Machine-learning estimates, not calculations

Within ML-estimated HSE, the Cu-C pair (Cu<sub>Mg</sub>–C<sub>O</sub>) in periclase (MgO) is found to have a complex binding energy (> 0 is attractive) for neutral defects of 1.29 eV.
A vacancy of Ge next to a vacancy of Ge in rutile GeO2 in P42/mnm was studied in surrogate HSE (remark: shallow levels aren't counted), where its E<sub>c</sub> − ε(3-/4-) equals 1.47 eV.